Estimates, from a fitted model

# ML-estimated refractive index; ML-estimated formation enthalpy [eV/atom]; ML-estimated shear modulus [gigapascals]
Cd(PH3)2Br2, 1.92 -0.35 8.4
K4H4Ru2W5O23 [C2], 1.91 -1.92 19.4
Nb3S7Cl7, 2.31 -1.10 14.2
ScSbO3, 2.10 -2.67 32.6
Cs3Sb0.3Bi1.7Cl9, 1.89 -1.62 7.5
Cr5Y3O12, 2.15 -3.00 99
Mg0.87Ca0.13O, 1.75 -3.12 112
HfK2Cl6, 1.66 -2.27 8.5
B2SbBrO4, 1.87 -1.99 21.5
ZnH12Br4N2O2, 1.67 -0.81 9.2
N2H8PdCl6, 1.77 -0.63 7.5
Cd2RbP2HO8, 1.66 -2.15 27.3
Ba2CBr2O3, 1.74 -2.54 15.1
NaRbSO4, 1.50 -2.09 19.1
Cs0.75K0.25IrF6 [R-3], 1.52 -2.08 8.3
CoH24Mo0.1Sb1.9O18 [P3], 1.59 -1.10 14.9
MgLiF3, 1.39 -3.63 52
SrCsCl3, 1.58 -2.66 10.7
LuHO2, 1.87 -2.87 55
Ni2C2N2O, 2.19 -0.11 30.6